# Properties predicted by machine learning (not calculations)

ML-r2SCAN meta-GGA predicts that In$_3$Ga$_8$BiP$_{12}$ (#1) has an ε$_{elec}$ from r2SCAN of 11.1. ML-r2SCAN+U predicts that NiTi$_4$(NbO$_4$)$_6$ (#148) has a CBM effective mass of 3.5 m_e. an ML model of a dielectric-dependent hybrid with spin–orbit coupling gives β-Al1.25Ga0.75O3/β-Al1.5In0.5O3 on β-Al0.75In0.25GaO3(010) (remark: this method failed a lab check) a band offset VBM(β-Al$_{1.25}$Ga$_{0.75}$O$_3$) − VBM(β-Al$_{1.5}$In$_{0.5}$O$_3$) of 0.18 eV. ML-r2SCAN with HSE06 band edges predicts that NbCrN on AlN(0001) (remark: this method failed a lab check) has a Φ$_{Bn}$ of 2.95 eV. ML-r2SCAN with HSE06's shift gives glassy 82.6TiO$_2$-7.1La$_2$O$_3$-8.7SrO-1.6Al$_2$O$_3$ (mol%) (remark: a learned potential made the glass; this method failed a lab check) a predicted Tauc gap of 4.20 eV. ML-r2SCAN meta-GGA predicts that Sc$_2$GeO$_5$ (#15) (at 300 K) has an isotopically pure lattice thermal conductivity of 8.9 W/m-K. ML-r2SCAN meta-GGA predicts that the (001) face of MgHgCd$_2$S$_4$ (#121) has a surface energy σ of 0.53 J/m2. ML-r2SCAN meta-GGA predicts that NaLi$_{11}$Mg$_2$N$_8$ (#65) has a high-frequency relative permittivity of 4.51.